According to ML-DFT (r2SCAN), Ac2O2(CN2) (space group Cmce) has a formation energy of -2.29 eV per atom. According to ML-DFT (r2SCAN), Os2Be2AlSiH (space group P1) has a formation energy of -0.35 eV per atom.